Machine-learning estimates, not calculations

ML-HSE06 gives Na substituting for Zr beside C at a Hf site in HfZrO4 [Pc] (an ordered alloy) a binding energy in the neutral charge state of 1.74 eV.
estimated HSE06 predicts that a complex of a single Sn atom replacing Al and F substituting for O at nearest-neighbour separation in α-Al2O3 has a binding energy of the complex formed via F_O(+1) + Sn_Al(+1) → F_O–Sn_Al(+2) of -0.59 eV.
surrogate r2SCAN gives Cd substituting Zr and migrating via a Zr vacancy [-6] in ZrO2 (tetragonal) a migration barrier of 2.69 eV.
ML-predicted HSE06 gives Au on Si's site next to Pd on Si's site in silicon a neutral-state association energy of 1.51 eV.